Surrogate-model predictions for known or invented materials (not calculations):

crystal & space group & method & reflectance at 650 nm [%] \\
\hline
NbRu & Pm3̄m, No. 221 & ML-r2SCAN & 49.9 \\
LaLiMgPd₂Sn₃ & P3m1, No. 156 & ML-r2SCAN & 47.3 \\
Au₃FGa & P6₃/mmc, No. 194 & ML-r2SCAN & 62.6 \\
La15Ta4Se12N4 & I-4 & ML-r2SCAN & 37.2 \\
Mn₆P₂Ru & P6̄2m, No. 189 & ML-r2SCAN & 55.8 \\
Ir₃Mo₂Zn & P4/mmm, No. 123 & ML-r2SCAN & 62.4 \\
MgSi₃Sr & Cmcm, No. 63 & ML-r2SCAN & 42.9 \\
Al₂BLaRu₂ & P4/mmm, No. 123 & ML-r2SCAN & 42.7 \\
IrNb₄Sr₂Zn₃ & P4̄m2, No. 115 & ML-r2SCAN & 55.1 \\
Y3PdIn3Ge2 & P-62m & ML-r2SCAN & 51.2 \\
TiGa2 & Cmcm & ML-r2SCAN & 52.8 \\
CaZr6Mg2 & C2/m & ML-r2SCAN & 59.1 \\
Sc2MgRh2 & P4/mbm & ML-r2SCAN & 54.2 \\
Al₂GaZn₅ & Pbam, No. 55 & ML-r2SCAN & 84.1 \\
CHfZr₂ & R3̄m, No. 166 & ML-r2SCAN & 48.3 \\
Au₇BFe₇Mg₂Si₂₁ & I4mm, No. 107 & ML-r2SCAN & 50.2 \\
Ni₉PdZr₂ & P4/mmm, No. 123 & ML-r2SCAN & 61.4 \\
Sc2YRh3Si3 & Amm2 & ML-r2SCAN & 50.5 \\
Au₃Os₃Se₁₄Te₂ & C2/m, No. 12 & ML-r2SCAN & 43.6 \\
Al₈Co₂V & C2/m, No. 12 & ML-r2SCAN & 51.1 \\
As₆Rh₇Y₄ & Im3̄m, No. 229 & ML-r2SCAN & 51.8 \\
GaInIr & F4̄3m, No. 216 & ML-r2SCAN & 62.8 \\
Ag₄Hf₃Zn₄ & Immm, No. 71 & ML-r2SCAN & 62.2 \\
CaCu2Ga3 & C2/m & ML-r2SCAN & 67.7 \\